Calculated results with some random noise added

Compound & System & Functional & Remark & Binding energy (positive if they attract) (C_N(+1) + Li_Al(+1) + h⁺ → C_N–Li_Al(+3)) [eV] \\
\hline
wurtzite AlN & C substituting for N next to substitutional Li on the Al site & approximate HSE06 & C_N–Li_Al(+3) can rearrange into a lower defect; C_N–Li_Al can rearrange into a lower defect & 5.46 \\